Within ML-r2SCAN with HSE06 band edges, nitrogen on the chromium site (N$_{\mathrm{Cr}}$) in Cr1 Nd1 O1 S2 (C2/m, #12) (under the most favorable growth conditions for the defect) (remark: further charges may be stable) is found to have a defect formation enthalpy with the Fermi energy at midgap of 4.6 eV. A selenium self-interstitial (Se$_{\mathrm{i}}$) in Cd4 S3 Se1 (R3m, #160) (under the most favorable growth conditions for the defect) was studied in ML-r2SCAN+rVV10 with HSE06 band edges (remark: further charges may be stable), where its defect formation enthalpy with the Fermi energy at midgap equals 1.6 eV. Within an ML model of the study of a defect (r2SCAN, against HSE06's band edges), a chlorine interstitial defect (Cl$_{\mathrm{i}}$) in Ba3 La4 O9 (R3, #146) (remark: further charges may be stable) is found to have a defect formation energy at mid-gap under the most favorable growth conditions of 1.4 eV. Within ML-r2SCAN+rVV10 with HSE06 band edges, Al on Sn's site in SnS2 (P63mc) (in the growth that favours it most) (remark: further charges may be stable) is found to have a defect formation enthalpy with the Fermi energy at midgap of 0.9 eV. Barium on the potassium site (Ba$_{\mathrm{K}}$) in K1 O6 Sb2 Ta1 (Pc, #7) (under the most favorable growth conditions for the defect) was studied in ML-r2SCAN with HSE06 band edges (remark: further charges may be stable), where its defect formation enthalpy with the Fermi energy at midgap equals -0.2 eV. Within ML-r2SCAN with HSE06 band edges, Zn on Mg's site in SrMgF4 (Cmc21) (in the growth that favours it most) (remark: further charges may be stable) is found to have a defect formation enthalpy with the Fermi energy at midgap of 0.0 eV. A nitrogen self-interstitial (N$_{\mathrm{i}}$) in Br1 N1 Ra1 Sr1 (R-3m, #166) (under the most favorable growth conditions for the defect) was studied in ML-r2SCAN with HSE06 band edges (remark: further charges may be stable), where its defect formation enthalpy with the Fermi energy at midgap equals 1.5 eV. Within an ML model of the study of a defect (r2SCAN, against HSE06's band edges), interstitial H in In5Ag5Ge2As3Se20 (P1) (remark: further charges may be stable) is found to have a defect formation energy at mid-gap under the most favorable growth conditions of 0.8 eV. Within ML-r2SCAN+rVV10 with HSE06 band edges, zirconium on the yttrium site (Zr$_{\mathrm{Y}}$) in Sc1 Se3 Y1 (C2/m, #12) (under the most favorable growth conditions for the defect) (remark: further charges may be stable) is found to have a defect formation enthalpy with the Fermi energy at midgap of -0.3 eV. Nickel on the oxygen site (Ni$_{\mathrm{O}}$) in O4 Se1 Te1 (Cc, #9) (under the most favorable growth conditions for the defect) was studied in ML-r2SCAN with HSE06 band edges (remark: further charges may be stable), where its defect formation enthalpy with the Fermi energy at midgap equals 2.6 eV. Within ML-r2SCAN with HSE06 band edges, an oxygen vacancy (Vac$_{\mathrm{O}}$) in zircon-type gadolinium vanadate (under the most favorable growth conditions for the defect) (remark: further charges may be stable) is found to have a defect formation enthalpy with the Fermi energy at midgap of 0.6 eV. Niobium on the boron site (Nb$_{\mathrm{B}}$) in silver metaborate (Cc, #9) was studied in an ML model of the study of a defect (r2SCAN, against HSE06's band edges) (remark: further charges may be stable), where its defect formation energy at mid-gap under the most favorable growth conditions equals 4.0 eV. An antimony self-interstitial (Sb$_{\mathrm{i}}$) in B1 O3 Sb1 (P2$_1$/c, #14) (under the most favorable growth conditions for the defect) was studied in ML-r2SCAN+rVV10 with HSE06 band edges (remark: further charges may be stable), where its defect formation enthalpy with the Fermi energy at midgap equals 3.5 eV. Within ML-r2SCAN+rVV10 with HSE06 band edges, nitrogen on the sulfur site (N$_{\mathrm{S}}$) in molybdenum disulphide (R3m, #160) (under the most favorable growth conditions for the defect) (remark: further charges may be stable) is found to have a defect formation enthalpy with the Fermi energy at midgap of 1.0 eV. Within ML-r2SCAN with HSE06 band edges, Al on Zn's site in Zn2Si2AsP3 (C2) (in the growth that favours it most) (remark: further charges may be stable) is found to have a defect formation enthalpy with the Fermi energy at midgap of 0.2 eV. Nitrogen on the selenium site (N$_{\mathrm{Se}}$) in roterbärite (BiCuPdSe$_3$) (under the most favorable growth conditions for the defect) was studied in ML-r2SCAN with HSE06 band edges (remark: further charges may be stable), where its defect formation enthalpy with the Fermi energy at midgap equals 3.4 eV. Within ML-r2SCAN+rVV10 with HSE06 band edges, nitrogen on the oxygen site (N$_{\mathrm{O}}$) in germanium monoxide (Pca2$_1$, #29) (under the most favorable growth conditions for the defect) (remark: further charges may be stable) is found to have a defect formation enthalpy with the Fermi energy at midgap of 0.9 eV. A mercury vacancy (V$_{\mathrm{Hg}}$) in Ag2 Hg1 S4 Si1 (Pc, #7) (under the most favorable growth conditions for the defect) was studied in ML-r2SCAN+rVV10 with HSE06 band edges (remark: further charges may be stable), where its defect formation enthalpy with the Fermi energy at midgap equals 0.9 eV. A zirconium self-interstitial (Zr$_{\mathrm{i}}$) in O8 Sr2 Zr3 (C2/m, #12) (under the most favorable growth conditions for the defect) was studied in ML-r2SCAN with HSE06 band edges (remark: further charges may be stable), where its defect formation enthalpy with the Fermi energy at midgap equals -2.4 eV. Fluorine on the selenium site (F$_{\mathrm{Se}}$) in Se4 Sn1 Zn2 (I-4, #82) (under the most favorable growth conditions for the defect) was studied in ML-r2SCAN+rVV10 with HSE06 band edges (remark: further charges may be stable), where its defect formation enthalpy with the Fermi energy at midgap equals 1.3 eV. Within ML-r2SCAN with HSE06 band edges, aluminum on the zinc site (Al$_{\mathrm{Zn}}$) in O5 Sn2 Zn1 (Cmcm, #63) (under the most favorable growth conditions for the defect) (remark: further charges may be stable) is found to have a defect formation enthalpy with the Fermi energy at midgap of -0.9 eV. Within ML-r2SCAN+rVV10 with HSE06 band edges, magnesium on the aluminum site (Mg$_{\mathrm{Al}}$) in Al1 As1 Ga2 Se2 (I-4m2, #119) (under the most favorable growth conditions for the defect) (remark: further charges may be stable) is found to have a defect formation enthalpy with the Fermi energy at midgap of 0.6 eV. Within an ML model of the study of a defect (r2SCAN+rVV10, against HSE06's band edges, with one trapped carrier's self-interaction removed), nickel on the scandium site (Ni$_{\mathrm{Sc}}$) in Ba3 Bi3 Sc1 (Cmce, #64) (remark: further charges may be stable) is found to have a defect formation energy at mid-gap under the most favorable growth conditions of 1.8 eV. Within ML-r2SCAN with HSE06 band edges, fluorine on the oxygen site (F$_{\mathrm{O}}$) in double perovskite strontium magnesium tungstate (I4/m, #87) (under the most favorable growth conditions for the defect) (remark: further charges may be stable) is found to have a defect formation enthalpy with the Fermi energy at midgap of -0.6 eV.